Surrogate-model predictions

{"formula": "m-HfO2", "case": "extra Mn atom between lattice sites adjacent to the La_Hf substitutional defect", "xc": "surrogate HSE06", "binding energy of the complex formed via La_Hf(0) + Mn_i(+4) → La_Hf–Mn_i(+4) [eV]": 1.11}